Surrogate-model predictions

Task: estimate the ML-estimated r²SCAN+rVV10 result for Fm-3m sodium chloride (110)/Fd-3m cobalt(II,III) oxide (110).
Answer: work of separation 0.9 J/m²

Task: estimate the ML-estimated r²SCAN+rVV10 result for Sb(0001) on Ru-ended RuSi(111) (caesium chloride structure) (remark: this method has passed no lab check, and failed one on pairs that react).
Answer: work of separation 1.9 J/m²

Q: What does ML-estimated r²SCAN+rVV10 give for Pm-3n Cr3Si(100) on Pm-3m VRh3(111)?
A: The work of separation is 5 J/m².

Task: estimate the ML-estimated r²SCAN+rVV10 result for P21/c molybdenum dioxide (10-1)/P6/mmm yttrium diboride (11-20).
Answer: work of separation 2.6 J/m²

Q: What does ML-estimated r²SCAN+rVV10 give for P63/mmc PtSb(10-10)/F-43m aluminum arsenide (110) (remark: this method failed a lab check: work of separation)?
A: The work of separation is 1.4 J/m².

Task: estimate the ML-estimated r²SCAN+rVV10 result for Fm-3m lanthanum monotelluride (100)/P4/nmm Ba2OTe(001) (remark: this method failed a lab check: work of separation).
Answer: work of separation 0.4 J/m²

Task: estimate the ML-estimated r²SCAN+rVV10 result for P6/mmm BaAg5(0001) on P-3m1 Ti2O(0001).
Answer: work of separation 3.1 J/m²

Q: What does ML-estimated r²SCAN+rVV10 give for Sr(001) on Al-ended Ti3AlC2(0001) (312 MAX structure) (remark: this method has passed no lab check, and failed one on pairs that react)?
A: The work of separation is 1.4 J/m².

Task: estimate the ML-estimated r²SCAN+rVV10 result for I41/amd tin(101)/Fm-3m niobium carbide (100).
Answer: work of separation 1.1 J/m²

Task: estimate the ML-estimated r²SCAN+rVV10 result for Fm-3m cobalt(100)/F-43m gallium phosphide (110) (remark: this method failed a lab check: work of separation).
Answer: work of separation 2.8 J/m²

Q: What does ML-estimated r²SCAN+rVV10 give for Cmcm ScGe2(010) on P4/nmm TmOI(001) (remark: this method failed a lab check: work of separation)?
A: The work of separation is 0.8 J/m².

Task: estimate the ML-estimated r²SCAN+rVV10 result for P63/mmc NiSb(10-10) on Fm-3m LaTe(100).
Answer: work of separation 1.3 J/m²

Task: estimate the ML-estimated r²SCAN+rVV10 result for P42/n Zr3Ge(100)/Fd-3m silicon(110) (remark: this method failed a lab check: work of separation).
Answer: work of separation 3.7 J/m²

Q: What does ML-estimated r²SCAN+rVV10 give for Fm-3m lead fluoride (110)/F-43m zinc telluride (100)?
A: The work of separation is 0.6 J/m².

Q: What does ML-estimated r²SCAN+rVV10 give for gold(001)/dinickel boride (101) (remark: this method has passed no lab check, and failed one on pairs that react)?
A: The work of separation is 3 J/m².

Q: What does ML-estimated r²SCAN+rVV10 give for P63/mmc PtSn(10-10)/P3121 selenium(10-10) (remark: this method failed a lab check: work of separation)?
A: The work of separation is 0.7 J/m².

Task: estimate the ML-estimated r²SCAN+rVV10 result for P63/mmc Zr2N2S(0001) on P-3m1 HfS2(0001).
Answer: work of separation 0.7 J/m²

Task: estimate the ML-estimated r²SCAN+rVV10 result for Cmme Pb2OClF(010) on Fd-3m Si(100).
Answer: work of separation 0.7 J/m²

Task: estimate the ML-estimated r²SCAN+rVV10 result for Fm-3m Pb(110) on C2/c LuNbO4(010) (remark: this method failed a lab check: work of separation).
Answer: work of separation 0.4 J/m²

Task: estimate the ML-estimated r²SCAN+rVV10 result for R-3m Bi4Se3(0001)/C2/m tantalum diantimonide (10-1).
Answer: work of separation 0.5 J/m²

Task: estimate the ML-estimated r²SCAN+rVV10 result for Pna21 zinc silicon nitride (100)/I41/a BaAu2O4(100).
Answer: work of separation 2.1 J/m²

Q: What does ML-estimated r²SCAN+rVV10 give for P-3m1 magnesium iodide (0001)/P4/nmm BaZrN2(001)?
A: The work of separation is 0.3 J/m².

Q: What does ML-estimated r²SCAN+rVV10 give for Fm-3m ytterbium(111)/C2/c lutetium niobate (22-1) (remark: this method failed a lab check: work of separation)?
A: The work of separation is 1.7 J/m².

Q: What does ML-estimated r²SCAN+rVV10 give for cerium(111)/niobium nitride (001) (remark: this method has passed no lab check, and failed one on pairs that react)?
A: The work of separation is 2.6 J/m².